Estimated by a model fitted to DFT

When Si-site Zr complexed with Si-site Ge in beta-silicon nitride is calculated with surrogate HSE06, the binding energy E$_{b}$ for Fermi energy at the conduction band edge (energy released on pairing) is -1.28 eV. When Nb on In's site next to interstitial Cr in bixbyite In2O3 in Ia-3 is calculated with ML-HSE06, the binding energy E$_{b}$ for Fermi level at the host's own trapped hole's level (energy released on pairing) is -1.78 eV. We ran ML-estimated HSE06 on La-site Sc complexed with La-site Mo in rhombohedral perovskite lanthanum aluminate (remark: shallow levels aren't counted) and found that its (-/2-) CTL above the VBM is 4.98 eV. We ran ML-estimated HSE06 on Hf-site W complexed with Hf-site Ta in HZO (HfZrO$_{4}$) in Pc (ordered mixed crystal) (remark: shallow levels aren't counted) and found that its (4-/5-) CTL above the VBM is 5.39 eV.